| Formula | Space group | Case | Theory | Remark | Result |
|---|---|---|---|---|---|
| β-Al0.75Ga1.25O3/β-Al0.75In0.25GaO3 on β-Al1.25In0.5Ga0.25O3(001) | - | - | an ML model of a dielectric-dependent hybrid with spin–orbit coupling | this method failed a lab check | electron barrier from the first layer into the second -0.18 eV |
| a-ZrO2 covered by Sr3Tl | - | - | ML-DFT-r2SCAN | a learned potential made the glass; this method failed a lab check | effective work function 3.52 eV |
| SrMg30MnO32 | R-3m | (10-10) surface, from the bulk band edges | ML-r2SCAN+U | - | ionization potential 4.00 eV |
| Sm2(CN2)3 | C2/m | - | ML-DFT-r2SCAN | - | mean electron effective mass 0.91 electron masses |
| a-Al2O3 covered by crystalline V3WN4, interfacial oxygen 2 nm⁻² | - | - | ML-DFT-r2SCAN | a learned potential made the glass; this method failed a lab check | effective work function 4.45 eV |
| RbBa2Sr2Ca2H5S4 | Ccce | - | ML-DFT-r2SCAN | - | electronic permittivity by r2SCAN 3.97 |
| Na impurity in Mo at T = 650 K | - | - | ML-DFT-r2SCAN | - | free energy of segregation to grain boundaries -1.14 eV |
| Sc2SO2 bilayer | - | - | ML-r2SCAN+rVV10 | this method failed a lab check | work of separation 0.369 J/m² |
| Ca3Mn2O8 | #166 | - | ML-r2SCAN+U | - | formation energy -2.45 eV per atom |
| Y2InTe4 | #12 | - | ML-r2SCAN+rVV10 | - | bulk modulus 30.7 GPa |
| sulphur trioxide (SO3) | #40 | (120) facet, from the bulk band edges | ML-r2SCAN+rVV10 | - | ionization potential 9.77 eV |
| Lu2Zn2O5 | #15 | - | ML-DFT-r2SCAN | - | static dielectric constant 12.7 |
| zirconium ruthenium phosphide (ZrRuP) | #189 | - | ML-DFT-r2SCAN | - | resistivity at 300 K 149 μΩ cm |
| ML GaTe supported on NiSi2(110) | - | - | ML-r2SCAN+rVV10 with HSE06 band edges | this method failed a lab check | electron barrier 0.86 eV |
| magnesium selenide (MgSe) | #194 | - | ML-G0W0 with spin-orbit coupling | - | predicted band gap 3.67 eV |
| amorphous cobalt-yttrium-titanium-silicon (46 at.% Co, 29 at.% Y, 16 at.% Ti and 9 at.% Si) | - | - | ML-DFT-r2SCAN | a learned potential made the glass | density 5.98 g/cm³ |
| body-centered cubic molybdenum | - | dilute P impurity | ML-DFT-r2SCAN | - | heat of solution from its element -0.04 eV |
| non-crystalline Si22.7La11Al1.8O64.5 | - | - | ML-DFT-HSE06 | a learned potential made the glass | predicted gap with tail states 5.79 eV |
| ML BiOCl supported on AuAl2(111) | - | - | ML-r2SCAN+rVV10 with HSE06 band edges | this method failed a lab check | electron barrier -0.37 eV |
| Ba3ZnTa2O9 | P-3m1 | Ta vacancy | ML-DFT-HSE06 | further charges may be stable | transition level above valence band (0/-1) 1.71 eV |
| Co3Mo2Ir2Ru | Amm2 | - | ML-DFT-r2SCAN | - | predicted band gap 0.00 eV |
| (100)-oriented TmFe4Si2 surface | #58 | - | ML-DFT-r2SCAN | - | surface energy 2.22 J/m² |
| Dy3Sc2Ga3O12 | P1 | - | ML-DFT-HSE06 | 4f levels left out | predicted band gap 6.01 eV |
| CsZr2V3O12 | #198 | - | ML-DFT-r2SCAN | - | bulk modulus 75 GPa |
| amorphous Ti41In31Si19Ga9 oxide | - | - | ML-DFT-r2SCAN | a learned potential made the glass | static dielectric constant 15.9 |
| amorphous Co74Bi17La9 oxide | - | - | ML-DFT-r2SCAN | a learned potential made the glass | static dielectric constant 17.6 |
| amorphous Zr50Ta50 oxide | - | - | ML-r2SCAN+rVV10 | a learned potential made the glass | density 6.80 g/cm³ |
| Ni2Ga3 on top of AlN(000-1) | - | - | ML-DFT-r2SCAN | - | interface energy 2.15 J/m² |
| TiAl(101)–HfGeO4(001) (scheelite type) interface | - | - | ML-r2SCAN+rVV10 with HSE06 band edges | - | electron barrier 1.68 eV |
| LiTiPbIO6 | C2/m | temperature: 300 | ML-DFT-r2SCAN | - | mean lattice thermal conductivity with one isotope of each element at 300 K by the Boltzmann equation in r2SCAN 1.46 W/(m K) |
| Li2Sr5Ca10Si4S18 | #166 | temperature: 300 | ML-r2SCAN+rVV10 | - | mean lattice thermal conductivity with one isotope of each element at 300 K by the Boltzmann equation in r2SCAN 3.5 W/(m K) |
| K2WO2(P2O7) | #15 | - | ML-DFT-HSE06 | - | electronic permittivity 2.59 |